formula; space group; case; method; remark; result
trigonal MgBr₂(0001)/tetragonal ZnSnAs₂(110) junction, lattice match 2; -; -; ML-r2SCAN+rVV10 with HSE06 band edges; -; valence band offset (MgBr₂ relative to ZnSnAs₂) -2.86 eV
BiCrO3; Pnma; -; ML-r2SCAN+U+rVV10; -; bulk modulus B 195 GPa
fcc aluminum; -; dilute solid solution of copper; ML-r²SCAN; -; heat of solution with respect to the pure elemental solute -0.09 eV
Sn₄RuLi; No. 140; -; ML-r2SCAN+rVV10; -; E_f -0.22 eV/atom
glassy Hf₀.₇₉Al₀.₂₁O₀.₇₉₅N₀.₇₃₄; -; -; ML-r2SCAN+rVV10; a learned potential made the glass; energy of formation ΔEf -2.64 eV/atom
TiTaSc; No. 62; -; ML-LDA; -; E_f 0.10 eV/atom
crystalline HfZrN2 on amorphous Al2O3 with 2 O/nm² between them; -; -; ML-r²SCAN; a learned potential made the glass; W_sep (unrelaxed) 3.55 J/m2
glassy Ge₀.₈₁Y₀.₁₉O₀.₉₉₃N₀.₆₀₈; -; -; ML-r²SCAN; a learned potential made the glass; εs 11.9
Al₂GeSrTe₂; No. 164; -; ML-r2SCAN+D4; -; modulus of rigidity (G) 21.1 GPa
Cs4PbTe3; P1; -; ML-r2SCAN+rVV10; -; electron effective mass 1.42 m_e
Li₂BaSiSe₃S; No. 15; -; ML-r2SCAN+rVV10; -; estimated bandgap energy 2.70 eV
Sr0.5Pb0.5Zr0.75Ti0.25O3/BaTi0.25Ge0.75O3 on SrHfO3(001); -; -; an ML model of a dielectric-dependent hybrid + SOC; this method failed a lab check; valence band offset (Sr₀.₅Pb₀.₅Zr₀.₇₅Ti₀.₂₅O₃ relative to BaTi₀.₂₅Ge₀.₇₅O₃) 0.66 eV